According to ML-r²SCAN, NbTa3V8 (P3m1, No. 156) has a permittivity at 633 nm (ε2) of 40.

According to ML-r²SCAN, Pt2Sc5Te2 (Cmce, No. 64) has an interband ε2 (5 eV) of 9.

According to ML-r²SCAN, AgF2K (R32, No. 155) has a density of 4.3 g/cm³.

According to ML-r2SCAN shifted to the HSE06 gap, FrBeH3 (C2/m) has an onset of direct absorption at 1 per μm of 5.2 eV.

According to ML-r²SCAN, Bi2In3S2 (I213, No. 199) has an elastic constant (C12) of 29 GPa.

According to ML-r2SCAN+rVV10, CrSb2F12 (P-1) has a longitudinal sound speed of 3.0 km/s.

According to ML-r²SCAN, Au6Sb2Sr (C2/m, No. 12) has a resistivity times mean free path along worst axis of 30 ×10⁻¹⁶ Ω m².

At the ML-r²SCAN level, AlEr2Zn5 (I4/mmm, No. 139) shows a density of 8.0 g/cm³.